Estimates for ideal, clean interfaces

Compound; Theory; Remark; Work of separation [J/m²]
trigonal Ni₂In₃ (01-11) grown on hexagonal LaZn₅ (10-10); ML-estimated r2SCAN+rVV10; -; 2.27
Sr (001)/BaO-terminated BaSnO₃ (001) interface; ML-estimated r2SCAN+rVV10; this method failed a lab check: a work of adhesion's change between two substrates; 0.88
cubic Pb (100) grown on orthorhombic Pd₇Se₄ (010); ML-estimated r2SCAN+rVV10; -; 1.82
orthorhombic V₆Si₅ (010) grown on tetragonal NbRu (101); ML-estimated r2SCAN+rVV10; -; 4.69
P6222 TaGe2(0001) on P6222 NbGe2(0001); ML-estimated r2SCAN+rVV10; -; 4.18
P63/mmc Hf(0001) on Pnma SrIn2O4(100); ML-estimated r2SCAN+rVV10; this method failed a lab check: work of separation; 4.51
Os (0001)/VSi₂ (11−21) interface; ML-estimated r2SCAN+rVV10; this method has passed no lab check, and failed one on pairs that react; 4.73
cubic YbHg (100) grown on tetragonal NbP (001); ML-estimated r2SCAN+rVV10; -; 2.83